Learned estimates of DFT results (not simulated directly)

Task: estimate the ML-r2SCAN with HSE06's shift result for melt-quenched amorphous As₅₀Se₁₁Te₃₉ (remark: a learned potential made the glass; this method failed a lab check).
Answer: predicted band gap energy by the Tauc method 0.8 eV

Task: estimate the ML-r2SCAN with HSE06's shift result for amorphous Al2O3-MgO-SiO2-SrO (28.2 mol% Al2O3, 23.1 mol% SiO2 and 16.7 mol% SrO, balance MgO) (remark: a learned potential made the glass; this method failed a lab check).
Answer: predicted band gap energy by the Tauc method 5.5 eV

Q: What does ML-r2SCAN with HSE06's shift give for melt-quenched amorphous Ga₁₆Ge₃₇Sb₇Te₄₀ (remark: a learned potential made the glass; this method failed a lab check)?
A: The predicted band gap energy by the Tauc method is 0.5 eV.

Q: What does ML-r2SCAN with HSE06's shift give for melt-quenched amorphous Sb₇Se₉₃ (remark: a learned potential made the glass; this method failed a lab check)?
A: The predicted band gap energy by the Tauc method is 1.3 eV.